Formula, Space group, Case, Theory, Remark, Result
Ca₂CdP₂, "Cmc2₁, #36", "P on the Cd site, growth conditions most conducive to defect formation", ML-r²SCAN+rVV10 with HSE06 band edges, further charges may be stable, formation energy for EF in the middle of the band gap 1.8 eV
Pb2ZnO2Br2, C2/m, -, ML-r²SCAN+rVV10, -, hole effective mass mp* 1.2 mₑ
LiCaH₃, "R3̄m, #166", -, ML-HSE06 hybrid DFT, -, ε_inf 3.8
a-Al₂O₃/TiV interface, -, -, ML-r2SCAN meta-GGA, a learned potential made the glass, unrelaxed work of adhesion 3.8 J m-2
Cd2Be3Se5, C2, -, ML-r²SCAN+rVV10, -, "average lattice thermal conductivity κL at 300 K without isotope scattering (Boltzmann transport equation, r2SCAN) 7 W/(m·K)"
AlO(NO₃), "Pcca, #54", "(211) face, from the bulk band edges", ML-HSE06 hybrid DFT, -, VBM depth below vacuum 9.3 eV
Na3ScV2O8, P-3m1, -, ML-r2SCAN meta-GGA, -, εs 15
magnesium cobalt pyrophosphate, "C2, #5", -, "ML-HSE06, on the structure from r²SCAN+U", -, ε_inf 2.8
Hf₂AlP, "P2₁/m, #11", (001) face, ML-r2SCAN meta-GGA, -, workfunction 3.9 eV
VPt₃ deposited on AlGaAs₂(001), -, -, ML-r2SCAN meta-GGA, -, interfacial energy γ 0.3 J m-2
"interface of SrSnO₃ with SrZrₓHf₁₋ₓO₃ (x = 0.75), (001) orientation, at the in-plane lattice constant of BaZr₀.₂₅Ti₀.₇₅O₃", -, -, an ML model of a dielectric-dependent hybrid + spin-orbit coupling, this method failed a lab check, valence band offset Ev(SrSnO₃) − Ev(SrZr₀.₇₅Hf₀.₂₅O₃) -0.2 eV
NbB deposited on β-Ga₂O₃(100), -, -, ML-r2SCAN meta-GGA, -, interfacial energy γ 1.0 J m-2
GeThO₄, "Cmmm, #65", "neutral missing O atom, O-rich limit", ML-r2SCAN meta-GGA, -, defect formation energy 4.8 eV
SrCa₂Br₆, "Pmna, #53", missing Br atom, ML-HSE06 hybrid DFT, further charges may be stable, ε(0/+) − Ev 4.3 eV
Y6Mg3GaSiIr3O21, P3, -, ML-PBEsol+U, without LO-TO splitting, top zone-centre optical mode 820 cm^-1
Ca2SnGeTe4, Cmmm, -, ML-HSE06 hybrid DFT, -, estimated electronic band gap 1.0 eV
SrInGeN₃, "P2₁, #4", -, ML-r2SCAN meta-GGA, -, clamped-ion permittivity ε∞ computed with the r2SCAN functional 5.6
Pd(111) bonded to LiTaO₃(112̄0), -, -, ML-r²SCAN+rVV10 with HSE06 band edges, -, Schottky barrier to the conduction band 2.0 eV
"interface of LaGaₓSc₁₋ₓO₃ (x = 0.25) with KTaO₃, (001) orientation, at the in-plane lattice constant of LaGa₀.₂₅Sc₀.₇₅O₃", -, -, an ML model of a dielectric-dependent hybrid + spin-orbit coupling, this method failed a lab check, conduction band offset Ec(KTaO₃) − Ec(LaGa₀.₂₅Sc₀.₇₅O₃) -2.7 eV
"interface of Ge₁₋ₓSnₓ (x = 0.125) with Zn₀.₃₇₅Mg₀.₆₂₅S₀.₁₈₇₅Se₀.₈₁₂₅, (110) orientation, at the in-plane lattice constant of Ge", -, -, ML-HSE06 + spin-orbit coupling, this method failed a lab check, conduction band offset Ec(Zn₀.₃₇₅Mg₀.₆₂₅S₀.₁₈₇₅Se₀.₈₁₂₅) − Ec(Ge₀.₈₇₅Sn₀.₁₂₅) 0.5 eV
UMo₁₃P₉, "P6̄m2, #187", -, ML-r2SCAN meta-GGA, -, shear modulus of elasticity 112 GPa
YRuP2, P21/m, -, ML-r2SCAN meta-GGA, -, shear modulus of elasticity 76 GPa
"a-ZrO₂/Sn₃Pt interface, with 4.5 O/nm² at the interface", -, -, ML-r2SCAN meta-GGA, a learned potential made the glass; this method failed a lab check, effective work function (EWF) 4.7 eV
amorphous titanium tantalum oxide (Ti₀.₇₆Ta₀.₂₄O₂.₁₂), -, -, ML-r²SCAN+rVV10, a learned potential made the glass, E 113 GPa
CdBeTe₂, "I4̄2d, #122", "(102) face, from the bulk band edges", ML-HSE06 hybrid DFT, -, VBM depth below vacuum 5.7 eV
Ca₂AuAl₇, "P4̄m2, #115", -, ML-r2SCAN meta-GGA, -, ρ(300 K) 19 μΩ-cm
AlV₃O₉, "C2/c, #15", "Al-site Ni, growth conditions most conducive to defect formation", ML-r²SCAN with HSE06 band edges, further charges may be stable, formation energy for EF in the middle of the band gap 1.0 eV
ScRh₂Al, "Fm3̄m, #225", -, ML-HSE06 hybrid DFT, -, estimated electronic band gap 0.0 eV
V3Si on AlAs(001), -, -, ML-r2SCAN meta-GGA, -, interfacial energy γ 1.1 J m-2
SrCa2Cu2, Cmc21, (010) surface, ML-RPBE, -, DFT-RPBE adsorption energy E_ads of H -0.5 eV
InGaP₂ channel with an a-Ba₀.₇P₀.₃O₁.₄₅ dielectric, -, -, ML-r²SCAN with hybrid band edges, a learned potential made the glass; this method failed a lab check, conduction band offset Ec(Ba₀.₇P₀.₃O₁.₄₅) − Ec(InGaP₂) 2.1 eV
tin(IV) sulfide, "P3̄m1, #164", S-site Cl, ML-HSE06 hybrid DFT, further charges may be stable, ε(0/+) − Ev 2.2 eV